Machine-learning estimates (not calculations)

ML-r²SCAN+rVV10 with HSE06 band edges gives Pnma GaO2H(100) on Pnna BiTaO4(110) a VBO (GaO2H relative to BiTaO4) of -0.7 eV.
ML-DFT-r2SCAN gives Nd3Dy (space group P63/mmc) a bulk elastic modulus of 32 GPa.